Estimates for ideal, clean interfaces

We ran ML-predicted r²SCAN+rVV10 on Pa-3 PdAs2(111) on R-3m RbYS2(0001) (remark: this method failed a lab check: work of separation) and found that its work of separation is 0.33 J/m².
When I4/m Hf5Te4(110) on Pm-3m TaIr3(100) is calculated with ML-predicted r²SCAN+rVV10, the work of separation is 2.78 J/m².